# Learned estimates of DFT results for real and hypothetical materials (not first-principles results)

Task: estimate the ML-DFT (r2SCAN) result for intermetallic La4Be9Al9Rh6 (021) (space group Cmcm, orthorhombic).
Answer: surface energy 1.59 J/m^2

Task: estimate the ML-DFT (r2SCAN) result for the (0001) surface of Ga3Cu10Ge3 (space group P-6m2).
Answer: surface energy 0.83 J/m^2

Q: What does ML-r2SCAN+rVV10 give for Sb2NiSe6 (0001) (space group P-3m1, trigonal)?
A: The surface energy is 0.17 J/m^2.

Q: What does ML-DFT (r2SCAN) give for a (102)-oriented surface of CuMg2GaTe4 (copper magnesium gallium telluride) (space group I-42m, tetragonal)?
A: The surface energy is 0.37 J/m^2.

Task: estimate the ML-DFT (r2SCAN) result for intermetallic MgZrNi4 (111) (space group F-43m, cubic).
Answer: surface energy 2.08 J/m^2

Task: estimate the ML-DFT (r2SCAN) result for ordered Cd0.5Zn1.5I3 (001) (space group P21/m, monoclinic).
Answer: surface energy 0.06 J/m^2

Task: estimate the ML-r2SCAN+rVV10 result for Y4As2Se3 (0001) (space group P-3m1, trigonal).
Answer: surface energy 0.13 J/m^2

Task: estimate the ML-r2SCAN+rVV10 result for intermetallic Zr6Co7In16 (111) (space group Fm-3m, cubic).
Answer: surface energy 1.29 J/m^2

Task: estimate the ML-DFT (r2SCAN) result for Ba8AsN2 (110) (space group C2/m, monoclinic).
Answer: surface energy 0.24 J/m^2

Task: estimate the ML-DFT (r2SCAN) result for a (001)-oriented surface of FeHfZrS5 (iron hafnium zirconium sulfide) (space group P2/c, monoclinic).
Answer: surface energy 0.26 J/m^2

Q: What does ML-DFT (r2SCAN) give for intermetallic Ti3NiZn2 (110) (space group P4/mmm, tetragonal)?
A: The surface energy is 1.87 J/m^2.

Q: What does ML-r2SCAN+rVV10 give for TeS3 (21-30) (space group P3121, trigonal)?
A: The surface energy is 0.19 J/m^2.